Provenance: each value below was estimated by a machine-learned model emulating the named method, and none was calculated or measured. Some random noise has been added.

Using ML-DFT-r2SCAN, we find that the minimum segregation energy (interface minus semiconductor interior, at the most favourable site) for the B_i defect at the Si(100) face beneath a layer of Sn (remark: an idealized interface) is -2.18 eV.
As for the tellurium-on-Si substitution at the interface of Si(110) with an overlayer of SrSi (relaxed from COD 1538529) (remark: an idealized interface), the interface segregation energy with ML-DFT-r2SCAN comes out at -2.53 eV.
As for the titanium interstitial at the plane of contact between Y₅Ge₃ (Mn5Si3 type) and Si(100) (remark: an idealized interface), the energy of segregation (dopant at the optimal interface site minus dopant in the semiconductor) with ML-DFT-r2SCAN comes out at -1.4 eV.
According to ML-DFT-r2SCAN, the segregation energy per atom (most stable interface position minus a position inside the semiconductor) for an interstitial tantalum atom at the Si(111) face beneath a layer of TiOs (remark: an idealized interface) equals -3.09 eV.
The ML-DFT-r2SCAN number for the interfacial segregation energy of nitrogen substituting for Si at the boundary between Si(100) and a film of RhSi (remark: an idealized interface) is -1.7 eV.
With ML-DFT-r2SCAN, the bulk-to-interface transfer energy (dopant energy at the best interface site minus that in the semiconductor) for an interstitial nickel atom sitting between the Mo₃Ge film and the Ge(111) surface (remark: an idealized interface) is -1.7 eV.
We consider the lithium interstitial sitting between the In (body-centred tetragonal) film and the Ge(110) surface (remark: an idealized interface), for which the ML-DFT-r2SCAN interface segregation energy (lowest-energy interface site minus semiconductor bulk site) is -0.6 eV.
Property: best-site segregation energy (interface minus semiconductor interior); system: an interface between ZrPt₃ and Si(111) containing interstitial silver (remark: an idealized interface); ML-DFT-r2SCAN value: about -2.16 eV.
For the segregation energy (final minus initial energy as the dopant leaves the semiconductor interior for the best interface site) of sulfur substituting for Si at the Si(110) face beneath a layer of Ca₅Ge₃ (relaxed from COD 1525750) (remark: an idealized interface), ML-DFT-r2SCAN yields -3.1 eV.
The short answer is that the ML-DFT-r2SCAN segregation energy (best interface site versus semiconductor bulk, negative values favour pile-up) for the B_Ge substitutional defect at the Ni₂Ge/Ge(110) interface (remark: an idealized interface) is -0.6 eV.
Q: What is the ML-DFT-r2SCAN segregation energy (dopant energy at the best interface site minus that inside the semiconductor) for the H_i defect in the interfacial region of a-TaYO₄/Si(100) (remark: an idealized interface; a learned potential made the glass)? A: about -0.5 eV.
ML-DFT-r2SCAN predicts the dopant segregation energy for the antimony-on-Si substitution at the interface that Si(100) forms with a-Ta₀.₇Ga₀.₃O₂.₂ (remark: an idealized interface; a learned potential made the glass) to be -0.2 eV.
The value we adopt for the ML-DFT-r2SCAN interfacial dopant segregation energy of antimony on a host lattice site at the interface of Yb on Si(110) (remark: an idealized interface) is -1.5 eV.
